Output of a DFT surrogate for known or invented materials (not calculations).

KTiBr3 in C2/m (at 300 K) was studied in ML-r²SCAN+U+rVV10, where its isochoric heat capacity Cv equals 1.35 MJ/(m³ K).
Within ML-r²SCAN+rVV10, Ca1 Hf1 Se6 Y2 in Fdd2 (at 300 K) is found to have an isochoric heat capacity Cv of 1.46 MJ/(m³ K).
Within ML-r²SCAN, As2 Ca1 K2 Mg1 in P4̄m2 (at 300 K) is found to have an isochoric heat capacity Cv of 1.33 MJ/(m³ K).
Within ML-r²SCAN, Ca1 O8 Se2 Zn1 in R3̄ (at 300 K) is found to have an isochoric heat capacity Cv of 2.49 MJ/(m³ K).
Li1 O4 Pt1 Rh1 in Imma (at 300 K) was studied in ML-r²SCAN, where its isochoric heat capacity Cv equals 2.72 MJ/(m³ K).
Within ML-r²SCAN+rVV10, Si3 Te11 Tm2 in Pbcn (at 300 K) is found to have an isochoric heat capacity Cv of 1.22 MJ/(m³ K).
magnesium fluoride (MgF₂) in P2₁/c (at 300 K) was studied in ML-r²SCAN, where its isochoric heat capacity Cv equals 3.06 MJ/(m³ K).
Within ML-r²SCAN, Al1 K1 Na2 O3 in Pmmn (at 300 K) is found to have an isochoric heat capacity Cv of 2.39 MJ/(m³ K).